Machine-learning estimates, not calculations

The complex formed by Be replacing Hf and In replacing Hf (BeHf–InHf) in monoclinic HfO₂ was studied in ML-estimated hybrid DFT (HSE06), where its binding energy of the complex (energy released on pairing) for Be_Hf (q = 0) + In_Hf (q = -1) ⇌ (Be_Hf–In_Hf) (q = -1) equals 0.82 eV.
The complex formed by B replacing Al and an interstitial Na atom (B_Al–Naᵢ) in AlN was studied in estimated hybrid DFT (HSE06) (remark: shallow levels aren't counted), where its trap level Et − Ev (+/−) equals 5.2 eV.
Within ML-hybrid DFT (HSE06), Bi diffusing interstitially in θ-Al₂O₃ in No. 12 (-1 charge state) is found to have a migration barrier of 0.97 eV.
The complex formed by Lu replacing C and an interstitial H atom (Lu_C–Hᵢ) in 4H-SiC was studied in estimated hybrid DFT (HSE06), where its binding energy of the complex (energy released on pairing) for Fermi energy at the valence band edge equals 0.17 eV.